Machine-learning estimates, not calculations

Formula, Method, Remark, Work of separation [J/m²]
K₂SiF₆(111) with a SrHg(110) overlayer, ML-estimated r²SCAN+rVV10, this method failed a lab check: work of separation, 0.29
P21/m Ta2Se3(10-1) on P42/mmc PtS(101), ML-estimated r²SCAN+rVV10, this method failed a lab check: work of separation, 0.56
NiAl(110)/RuO₂(110) (rutile structure) interface, ML-estimated r²SCAN+rVV10, "this method has passed no lab check, and failed one on pairs that react", 2.78
Cr(100) with a PtTe₂(0001) overlayer, ML-estimated r²SCAN+rVV10, -, 1.64
Bi₂O₂Te(101) with a TaNi₂(001) overlayer, ML-estimated r²SCAN+rVV10, this method failed a lab check: work of separation, 1.91
FeSi(100) with a TiRu(110) overlayer, ML-estimated r²SCAN+rVV10, this method failed a lab check: work of separation, 4.93
C2/m TaSb2(10-1) on Pm-3m Po(100), ML-estimated r²SCAN+rVV10, -, 0.61
MoN(112̄0) with a Hf₂S(0001) overlayer, ML-estimated r²SCAN+rVV10, -, 4.64
Ce(111)/CaZrO₃(001) (orthorhombic perovskite structure) interface, ML-estimated r²SCAN+rVV10, this method failed a lab check: a work of adhesion's change between two substrates, 1.64
P6/mmm ThNi2(0001) on P-3m1 Li2CeP2(0001), ML-estimated r²SCAN+rVV10, this method failed a lab check: work of separation, 2.24
BaSe(100) with an YPt₃(100) overlayer, ML-estimated r²SCAN+rVV10, this method failed a lab check: work of separation, 1.39
YGe₃(010) with a MoC(101̄0) overlayer, ML-estimated r²SCAN+rVV10, -, 3.85
RuSb₂(110) with a PrMg(110) overlayer, ML-estimated r²SCAN+rVV10, this method failed a lab check: work of separation, 2.02
Os(101̄0) with a V₃S(101) overlayer, ML-estimated r²SCAN+rVV10, -, 4.97
AlP(110) with a CuScO₂(112̄0) overlayer, ML-estimated r²SCAN+rVV10, -, 1.21
Au(100) with a Cr(110) overlayer, ML-estimated r²SCAN+rVV10, -, 3.88
Fm-3m LuS(100) on Pm-3m MgPd(100), ML-estimated r²SCAN+rVV10, -, 2.25
Pm-3m SrTl(111) on C2/c Nb2O5(100), ML-estimated r²SCAN+rVV10, this method failed a lab check: work of separation, 1.58
Pb(111)/O-terminated PdCoO₂(0001) (delafossite structure) interface, ML-estimated r²SCAN+rVV10, "this method has passed no lab check, and failed one on pairs that react", 2.47
I41/amd YSi2(001) on P-3m1 SrMg2N2(10-11), ML-estimated r²SCAN+rVV10, this method failed a lab check: work of separation, 1.16
Ir₂P(110) with a HoS(100) overlayer, ML-estimated r²SCAN+rVV10, -, 2.44
Rb₃AuO(110) with a GdAlO₃(001) overlayer, ML-estimated r²SCAN+rVV10, -, 0.56
Sc(0001)/SiO₂(100) (rutile structure) interface, ML-estimated r²SCAN+rVV10, this method failed a lab check: a work of adhesion's change between two substrates, 2.06
Pd₇Se₂(001) with a Pd₃B(001) overlayer, ML-estimated r²SCAN+rVV10, -, 2.66
ScTaO₄(010) with a Cs₂O(0001) overlayer, ML-estimated r²SCAN+rVV10, -, 0.4
RuAl(110)/PdSi(111) (MnP structure) interface, ML-estimated r²SCAN+rVV10, "this method has passed no lab check, and failed one on pairs that react", 3.59
Nb₃S₄(101̄0) with a RhTe(101̄0) overlayer, ML-estimated r²SCAN+rVV10, -, 1.2
Hf₂Ge(211) with a PdGe(101) overlayer, ML-estimated r²SCAN+rVV10, -, 3.03
SrO(100) with a CdP₂(010) overlayer, ML-estimated r²SCAN+rVV10, -, 0.54
Zr₂Se(010) with a WTe₂(001) overlayer, ML-estimated r²SCAN+rVV10, -, 1.41
HfSi₂(010) with a Cu₆Sn₅(001) overlayer, ML-estimated r²SCAN+rVV10, -, 2.6
Cmcm Pd3Te2(021) on Pbam Ru5Si3(010), ML-estimated r²SCAN+rVV10, -, 2.83